Compound; Symmetry; System; Method; Result
Hf₂Al₃NiMg₃; P-62m; -; ML-r²SCAN; bulk modulus K 93 GPa
AgZrMg₂; P4/nmm; (001) surface; ML-r²SCAN; vacuum work function 3.5 eV
TaCr₃Ag₂S₈; P1; -; ML-B3LYP; heat of formation -0.9 eV atom⁻¹
Mn₃Se₄; C2/m; (110) surface; ML-r²SCAN; specific surface energy 0.4 J/m^2